# Neural-network predictions for known or invented materials

[ML-r2SCAN+rVV10] amorphous La84Al13Ti3 oxide (remark: a learned potential made the glass): dens. = 5.9 g/cm^3
[ML-r2SCANh] Sr3MoO6 (space group P21/c): high-frequency dielectric constant = 4.0
[ML-DD-RSH-CAM] orthorhombic KScO2 (space group Pna2_1, no. 33), F-for-O substitution (remark: further charges may be stable): charge-state transition level (0/-) referenced to the VBM = 7.1 eV
[ML-r²SCAN] KLiS (space group C2/c), at 300 K: lattice thermal conductivity κ_pure of isotopically pure material = 2.4 W/(m·K)
[ML-r2SCAN+rVV10] BaMoO3(100)/Sr3Sn2O7(100) interface (remark: this method failed a lab check): work of separation (WoS) = 2.9 J m-2
[ML-r²SCAN] hexagonal In6CoNi2O12 (space group P6_3cm, no. 185): estimated band-gap energy = 0.4 eV
[ML-r2SCAN with HSE06 band edges] VRh3 on InAlP2(110) (remark: this method failed a lab check): Schottky barrier Φn = 1.1 eV
[ML-RPBE] tetragonal Zr3S4 (space group I4/mmm, no. 139), (001) facet: *OH adsorption energy ΔE from RPBE = -0.7 eV
[ML-r2SCAN+rVV10 with HSE06 band edges] ScF3(110)/AlAs(110) heterostructure: valence band offset (ScF3 relative to AlAs) = -6.1 eV
[ML-r2SCAN+rVV10] film of Rh(001) on Ta-ended TaN(0001) (tungsten carbide type) (remark: this method failed a lab check): interfacial cleavage energy = 6.6 J m-2
[ML-r²SCAN] BaGe2P2 (space group P42mc): static k value = 18
[ML-r2SCAN+rVV10] TlBiTe2(10-14)/WSe2(0001) interface (remark: this method failed a lab check): work of separation (WoS) = 0.3 J m-2